Estimates for ideal, clean interfaces

When Bi(0001) on Si2N2O(010) (sinoite structure) is calculated with surrogate r²SCAN+rVV10 (remark: this method failed its lab check), the work of separation is 0.43 J/m².
We ran surrogate r²SCAN+rVV10 on hexagonal GaN (10-10) deposited on InSe (0001) [P63/mmc] and found that its work of separation is 0.35 J/m².